Task: estimate the ML-r2SCAN+rVV10 result for technetium chloride (TcCl₄) (Pbca) (at 300 K).
Answer: median heat-carrier MFP 14.3 nm

Task: estimate the ML-DFT (r2SCAN) result for Rb2ZrO3 (Cmcm) (at 300 K).
Answer: median heat-carrier MFP 2.48 nm

Task: estimate the ML-DFT (r2SCAN) result for ordered Hf₀.₃₇₅Zr₂.₆₂₅N₂O₃ (P1̄) (at 300 K).
Answer: median heat-carrier MFP 61 nm

Q: What does ML-r2SCAN+rVV10 give for bismuth scandium telluride (BiScTe₃) (P6/mmm) (at 300 K)?
A: The median heat-carrier MFP is 35.9 nm.

Q: What does ML-DFT (r2SCAN) give for Sr₂BiSiS₅ (P1̄) (at 300 K)?
A: The median heat-carrier MFP is 18.6 nm.

Q: What does ML-DFT (r2SCAN) give for strontium platinum selenide (SrPt₂Se₃) (P4₁2₁2) (at 300 K)?
A: The median heat-carrier MFP is 7.8 nm.

Q: What does ML-r2SCAN+U give for GeAs₂O₆ (P1̄) (at 300 K)?
A: The median heat-carrier MFP is 40 nm.

Q: What does ML-DFT (r2SCAN) give for KAgPrTaO₅ (P4/nmm) (at 300 K)?
A: The median heat-carrier MFP is 10.5 nm.

Task: estimate the ML-r2SCAN+rVV10 result for CdSnSbAs (P1) (at 300 K).
Answer: median heat-carrier MFP 171 nm

Q: What does ML-r2SCAN+U give for Zn2V2O7 (P21/c) (at 300 K)?
A: The median heat-carrier MFP is 23.7 nm.

Q: What does ML-DFT (r2SCAN) give for nickel tin oxide (NiSnO₃) (P4₂/m) (at 300 K)?
A: The median heat-carrier MFP is 110 nm.

Task: estimate the ML-r2SCAN+U result for Tl3Cr2AgF10 (P2/m) (at 300 K).
Answer: median heat-carrier MFP 1.76 nm